formula & method & remark & formation energy [eV/atom] \\
\hline
amorphous Ga55Al11Te34 & ML-r²SCAN+rVV10 & a learned potential made the glass & -0.14 \\
Ga$_{14}$O$_{86}$ glass & ML-r²SCAN+rVV10 & a learned potential made the glass & -1.52 \\
(ZrO$_2$)$_{0.89}$(HfO$_2$)$_{0.11}$ glass & ML-r²SCAN+rVV10 & a learned potential made the glass & -3.67 \\
amorphous Si56Sr34La10 oxide & ML-r²SCAN+rVV10 & a learned potential made the glass & -3.24 \\
amorphous La39Sc33Al28 oxide & ML-r²SCAN+rVV10 & a learned potential made the glass & -3.63 \\
amorphous Bi35Zr26Hf22Sr17 oxide & ML-r²SCAN+rVV10 & a learned potential made the glass & -2.85 \\
Ge$_{14}$Si$_{39}$S$_{47}$ glass & ML-r²SCAN+rVV10 & a learned potential made the glass & -0.32 \\
In$_{44}$Ge$_{21}$Te$_{18}$Se$_{17}$ glass & ML-r²SCAN+rVV10 & a learned potential made the glass & -0.20 \\
In$_{16}$Ge$_{19}$As$_{32}$Se$_{33}$ glass & ML-r²SCAN+rVV10 & a learned potential made the glass & -0.17 \\
Si$_{0.88}$Al$_{0.12}$O$_{0.95}$N$_{0.66}$ glass & ML-r²SCAN+rVV10 & a learned potential made the glass & -2.10 \\
Si$_{0.65}$Nb$_{0.35}$O$_{1.424}$N$_{0.5}$ glass & ML-r²SCAN+rVV10 & a learned potential made the glass & -2.36 \\
amorphous Al39Cu36Si25 oxide & ML-r²SCAN+rVV10 & a learned potential made the glass & -2.57 \\